Values estimated by a neural network (not first-principles results):

When orthorhombic Y₂AuSn₃ (Fmmm) is calculated with ML-r²SCAN, the R_min at the reflectivity dip is 51.4 %.
We ran ML-r²SCAN on monoclinic Sr₃NiCu (P2₁/m) and found that its 650 nm reflectance is 54.9 %.
When rhombohedral Ba₄N₂ICl (R3̄m) is calculated with ML-r2SCAN+rVV10 shifted to the HSE06 gap, the birefringence value (Δn) at λ = 589 nm is 0.0210.
We ran ML-r²SCAN on monoclinic Sr₂RhAuZn (P2₁/m) and found that its mean interband ε″ (800–2500 nm) is 26.1.
We ran ML-r²SCAN on monoclinic Ca₃CuPtO₆ (C2/c) and found that its θD (from mean phonon frequency) is 616 K.
We ran ML-r2SCAN shifted to the HSE06 gap on BaNi2Ti2O7 (Imm2) and found that its index of refraction for c-polarized light (589 nm) is 2.19.
We ran ML-r²SCAN on Mn4Ga11Ag3Au8 (P1) and found that its minimum plasma frequency is 3.00 eV.
We ran ML-r²SCAN on SrB2C2 (I4/mcm) and found that its ab-plane effective electron mass is 0.40 m_0.